Sn (I41/amd), dilute Mn solute
functional: ML-r²SCAN
solution energy relative to the elemental solute: 0.54 eV

bcc Nb, dilute-limit La incorporation
functional: ML-r²SCAN
solution energy relative to the elemental solute: 2.02 eV

Hf (P63/mmc, No. 194), dilute-limit Nb incorporation
functional: ML-r²SCAN
solution energy relative to the elemental solute: 0.64 eV

bcc Cr, dilute-limit Si incorporation
functional: ML-r²SCAN
solution energy relative to the elemental solute: -0.51 eV

Zr (P63/mmc, No. 194), dilute-limit Y incorporation
functional: ML-r²SCAN
solution energy relative to the elemental solute: 0.35 eV

Pt (Fm-3m, No. 225), dilute-limit La incorporation
functional: ML-r²SCAN
solution energy relative to the elemental solute: -2.50 eV

Sb (R-3m, No. 166), dilute-limit Zn incorporation
functional: ML-r²SCAN+rVV10
solution energy relative to the elemental solute: 0.57 eV